Estimates for ideal, clean interfaces

P4/mbm Hf3Ge2(110) on P63/mmc Co(10-10) | ML-estimated r²SCAN+rVV10 | work of separation: 4.06 J/m²
tetragonal MoSi2 (101)/tetragonal Mg2NF (101) | ML-estimated r²SCAN+rVV10 (remark: this method failed a lab check: work of separation) | work of separation: 1.01 J/m²
R-3m PdCoO2(0001) on P42/mnm TiO2(101) | ML-estimated r²SCAN+rVV10 (remark: this method failed a lab check: work of separation) | work of separation: 2.15 J/m²
cubic K2PtCl6 (110)/cubic SiGe (110) | ML-estimated r²SCAN+rVV10 | work of separation: 0.77 J/m²
Mo (110) bonded to Mo5Si3 (101) | ML-estimated r²SCAN+rVV10 (remark: this method has passed no lab check, and failed one on pairs that react) | work of separation: 4.67 J/m²
orthorhombic NbB (001)/TaN (10-11) (P-6m2) | ML-estimated r²SCAN+rVV10 | work of separation: 4.07 J/m²
hexagonal Ti3Al (0001)/cubic Co2FeAl (111) | ML-estimated r²SCAN+rVV10 | work of separation: 4.77 J/m²
cubic HoTe (100)/cubic Ta3Al2C (100) | ML-estimated r²SCAN+rVV10 | work of separation: 2.03 J/m²
R-3c AlF3(0001) on P42/mnm ZnF2(101) | ML-estimated r²SCAN+rVV10 | work of separation: 1.27 J/m²
hexagonal PtSb (10-10)/hexagonal SrPd5 (10-10) | ML-estimated r²SCAN+rVV10 | work of separation: 2.53 J/m²
Fd-3m CoAl2O4(111) on P63/mmc K3As(0001) | ML-estimated r²SCAN+rVV10 | work of separation: 1.59 J/m²
cubic ZrRu (100)/cubic CdO (100) | ML-estimated r²SCAN+rVV10 (remark: this method failed a lab check: work of separation) | work of separation: 3.64 J/m²
P4/nmm SrHCl(001) on R-3m AgScO2(01-12) | ML-estimated r²SCAN+rVV10 | work of separation: 0.4 J/m²
cubic V3Si (100)/tetragonal ZrS (001) | ML-estimated r²SCAN+rVV10 | work of separation: 1.9 J/m²
orthorhombic CsPbBr3 (010)/trigonal CaZn2As2 (10-11) | ML-estimated r²SCAN+rVV10 | work of separation: 0.52 J/m²
tetragonal ZrAl3 (001)/cubic GaAs (100) | ML-estimated r²SCAN+rVV10 (remark: this method failed a lab check: work of separation) | work of separation: 1.94 J/m²
cubic MgAg (100)/tetragonal Ca4As2O (001) | ML-estimated r²SCAN+rVV10 (remark: this method failed a lab check: work of separation) | work of separation: 0.94 J/m²
cubic PrB6 (111)/cubic LaMg (110) | ML-estimated r²SCAN+rVV10 | work of separation: 1.93 J/m²
P4/mmm FeNi(001) on Imm2 SrSi6N8(010) | ML-estimated r²SCAN+rVV10 (remark: this method failed a lab check: work of separation) | work of separation: 3.05 J/m²
hexagonal Pm (0001)/rhombohedral Ti8C5 (0001) | ML-estimated r²SCAN+rVV10 | work of separation: 3.36 J/m²
tetragonal CuAl2 (101)/orthorhombic AlInN2 (100) [wurtzite (11-20)] | ML-estimated r²SCAN+rVV10 (remark: this method failed a lab check: work of separation) | work of separation: 2.28 J/m²
hexagonal NbAu2 (10-10)/monoclinic MnPS3 (001) | ML-estimated r²SCAN+rVV10 (remark: this method failed a lab check: work of separation) | work of separation: 2.04 J/m²
cubic Ir2P (110)/cubic Mo3Ga (110) | ML-estimated r²SCAN+rVV10 | work of separation: 5.17 J/m²
tetragonal Ti5Se4 (110)/cubic ThSe (100) | ML-estimated r²SCAN+rVV10 | work of separation: 0.9 J/m²
cubic LiGa (110)/cubic La2Zr2O7 (110) | ML-estimated r²SCAN+rVV10 (remark: this method failed a lab check: work of separation) | work of separation: 0.8 J/m²
cubic Mo (111)/cubic Pd13Te3 (111) | ML-estimated r²SCAN+rVV10 | work of separation: 4.78 J/m²
Mg (0001) bonded to SrO-terminated SrTiO3 (001) | ML-estimated r²SCAN+rVV10 (remark: this method failed a lab check: a work of adhesion's change between two substrates) | work of separation: 0.68 J/m²
orthorhombic ZrGe (001)/cubic NbRh3 (110) | ML-estimated r²SCAN+rVV10 | work of separation: 3.69 J/m²
cubic SiC2N4 (110)/orthorhombic Na2PtO2 (001) | ML-estimated r²SCAN+rVV10 | work of separation: 0.42 J/m²
P4/mmm FePt(001) on P4/mmm MnGa(001) | ML-estimated r²SCAN+rVV10 | work of separation: 5.63 J/m²
cubic ScAuSn (100)/tetragonal Na2HgO2 (001) | ML-estimated r²SCAN+rVV10 | work of separation: 1.48 J/m²
P-6m2 MoP(0001) on I4/mmm ZrAl3(001) | ML-estimated r²SCAN+rVV10 | work of separation: 4.88 J/m²